Learned estimates of DFT results (not simulated directly).

When TiNi3 on CdS(0001) is calculated with ML-r2SCAN with HSE06 band edges (remark: this method failed a lab check), the electron barrier is -0.16 eV.
We ran ML-r2SCAN with HSE06 band edges on Nb3Au2 on AlSb(110) (remark: this method failed a lab check) and found that its electron barrier is 0.93 eV.
We ran ML-r2SCAN with HSE06 band edges on CuGa2 on ZnS(110) (remark: this method failed a lab check) and found that its electron barrier is 1.38 eV.
We ran ML-r2SCAN with HSE06 band edges on a Zr₃Ga₂ contact on β-Ga₂O₃(001) (remark: this method failed a lab check) and found that its electron barrier is -0.03 eV.
When CuAl2 on Si(111) is calculated with ML-r2SCAN with HSE06 band edges (remark: this method failed a lab check), the electron barrier is 0.62 eV.
When a NbRh contact on InAlAs₂(110) is calculated with ML-r2SCAN with HSE06 band edges (remark: this method failed a lab check), the electron barrier is 0.49 eV.
We ran ML-r2SCAN with HSE06 band edges on a NbCr₂ contact on 6H-SiC(0001̄) (remark: this method failed a lab check) and found that its electron barrier is 1.26 eV.
When an YZn₁₂ contact on 4H-SiC(0001) is calculated with ML-r2SCAN with HSE06 band edges (remark: this method failed a lab check), the electron barrier is 1.44 eV.